# Machine-learning estimates for real and hypothetical materials

Task: estimate the ML-DFT-r2SCAN result for BiK$_3$As$_6$Se$_{12}$ [P$\bar{3}$].
Answer: effective mass (holes) 1.70 m_0

Task: estimate the ML-r2SCAN+rVV10 result for Zn6Si3Sn3As4P8 [I-42m].
Answer: effective mass (holes) 0.42 m_0

Task: estimate the ML-DFT-r2SCAN result for CoBe$_2$F$_6$ [P$\bar{1}$].
Answer: effective mass (holes) 42 m_0

Q: What does ML-r2SCAN+rVV10 give for YAs$_3$S$_6$ [P2$_1$/m]?
A: The effective mass (holes) is 1.15 m_0.